Ca5Al3Cu (F222), Ca and Al on each other's sites, charge: 0 by ML-r2SCAN -> swap energy ΔE_swap for two nearby atoms 1.4 eV
MnGeN2 (Pna21), Mn and Ge on each other's sites, charge: 0 by ML-r2SCAN -> swap energy ΔE_swap for two nearby atoms 2.2 eV
ordered Mg0.5Hg0.5Te (R3m, #160), (Hg_Mg + Mg_Hg) defect complex, charge: 0 by ML-r2SCAN+rVV10 -> swap energy ΔE_swap for two nearby atoms 0.0 eV
Au2 Cu3 Fe35 (P422, #89), (Cu_Fe + Fe_Cu) defect complex, charge: 0 by ML-r2SCAN -> swap energy ΔE_swap for two nearby atoms -0.3 eV
Nb6 Sn1 Ta1 (P4/mmm, #123), (Sn_Ta + Ta_Sn) defect complex, charge: 0 by ML-r2SCAN -> swap energy ΔE_swap for two nearby atoms 0.0 eV
SrCaCuAs2 (Cmc21), Ca and Sr on each other's sites, charge: 0 by ML-r2SCAN+rVV10 -> swap energy ΔE_swap for two nearby atoms 0.2 eV
Sc2Se3 (P-1), Sc and Se on each other's sites, charge: 0 by ML-r2SCAN+rVV10 -> swap energy ΔE_swap for two nearby atoms 7.6 eV
ordered Mg0.25Zn0.75S (Pc, #7), (Mg_Zn + Zn_Mg) defect complex, charge: 0 by ML-r2SCAN -> swap energy ΔE_swap for two nearby atoms -0.1 eV
La2 O5 Sr3 (I4/mmm, #139), (La_Sr + Sr_La) defect complex, charge: 0 by ML-r2SCAN -> swap energy ΔE_swap for two nearby atoms -0.2 eV
Pt2 Rh3 V4 (C2/m, #12), one rhodium and one vanadium atom with their lattice sites swapped, charge: 0 by ML-r2SCAN -> swap energy ΔE_swap for two nearby atoms 0.6 eV
Ca2SnO4 (Cmce), Sn and Ca on each other's sites, charge: 0 by ML-r2SCAN+rVV10 -> swap energy ΔE_swap for two nearby atoms 2.4 eV
La1 Mg5 Sn2 (Immm, #71), (Sn_La + La_Sn) defect complex, charge: 0 by ML-r2SCAN -> swap energy ΔE_swap for two nearby atoms 2.5 eV
HfSi2 (P6422), Si and Hf on each other's sites, charge: 0 by ML-r2SCAN -> swap energy ΔE_swap for two nearby atoms 4.2 eV
Tb3ScGa9CuNi6 (P21/m), Ni and Cu on each other's sites, charge: 0 by ML-r2SCAN -> swap energy ΔE_swap for two nearby atoms 0.1 eV
Na1 S3 Ta1 (Cmcm, #63), (Na_Ta + Ta_Na) defect complex, charge: 0 by ML-r2SCAN -> swap energy ΔE_swap for two nearby atoms 3.6 eV
ScVO4 (scandium vanadate) (P2/c, #13), one scandium and one vanadium atom with their lattice sites swapped, charge: 0 by ML-r2SCAN -> swap energy ΔE_swap for two nearby atoms 1.4 eV
Ge3 Rh1 Sm1 (I4mm, #107), (Sm_Rh + Rh_Sm) defect complex, charge: 0 by ML-r2SCAN -> swap energy ΔE_swap for two nearby atoms 3.8 eV
Ga1 Th3 (P42/n, #86), (Ga_Th + Th_Ga) defect complex, charge: 0 by ML-r2SCAN -> swap energy ΔE_swap for two nearby atoms 1.7 eV
Sc2ZnBi2O7 (Fd-3m), Bi and Zn on each other's sites, charge: 0 by ML-r2SCAN -> swap energy ΔE_swap for two nearby atoms 1.2 eV
LaMg2Pt3 (P6/mmm), La and Mg on each other's sites, charge: 0 by ML-r2SCAN -> swap energy ΔE_swap for two nearby atoms 1.9 eV
Sr2P2O7 (strontium pyrophosphate) (Cmc21, #36), (P_Sr + Sr_P) defect complex, charge: 0 by ML-r2SCAN -> swap energy ΔE_swap for two nearby atoms 6.2 eV
As4 Ge1 Sn2 (P-421m, #113), (As_Ge + Ge_As) defect complex, charge: 0 by ML-r2SCAN+rVV10 -> swap energy ΔE_swap for two nearby atoms 0.9 eV
Mg2Bi2O5 (Pnma), Bi and Mg on each other's sites, charge: 0 by ML-r2SCAN -> swap energy ΔE_swap for two nearby atoms 1.9 eV
Ba2 Bi1 In1 S5 (Cmc21, #36), (Ba_Bi + Bi_Ba) defect complex, charge: 0 by ML-r2SCAN+rVV10 -> swap energy ΔE_swap for two nearby atoms 1.0 eV
Si1 Ti3 (P42/n, #86), (Si_Ti + Ti_Si) defect complex, charge: 0 by ML-r2SCAN -> swap energy ΔE_swap for two nearby atoms 2.6 eV
B3 Co1 Ta1 (Cm, #8), (Co_Ta + Ta_Co) defect complex, charge: 0 by ML-r2SCAN -> swap energy ΔE_swap for two nearby atoms 2.7 eV
SrCaGe (Pnma), Ca and Sr on each other's sites, charge: 0 by ML-r2SCAN -> swap energy ΔE_swap for two nearby atoms 0.4 eV
GdAsO4 (P2/c), Gd and As on each other's sites, charge: 0 by ML-r2SCAN -> swap energy ΔE_swap for two nearby atoms 5.0 eV
Mg3ScN3 (P2/m), Sc and Mg on each other's sites, charge: 0 by ML-r2SCAN -> swap energy ΔE_swap for two nearby atoms 0.6 eV
Nd3 O7 Sb1 (Cmcm, #63), (Sb_Nd + Nd_Sb) defect complex, charge: 0 by ML-r2SCAN -> swap energy ΔE_swap for two nearby atoms 2.7 eV
Al1 Sc1 Y1 (P63/mmc, #194), (Al_Y + Y_Al) defect complex, charge: 0 by ML-r2SCAN -> swap energy ΔE_swap for two nearby atoms 2.4 eV
HfPt5 (P6/mmm), Hf and Pt on each other's sites, charge: 0 by ML-r2SCAN -> swap energy ΔE_swap for two nearby atoms 2.0 eV